Ba6ZrO8 (Fm-3m), interstitial O | ML-hybrid DFT (HSE06) (remark: further charges may be stable) | transition level above valence band (0/-1) 2.08 eV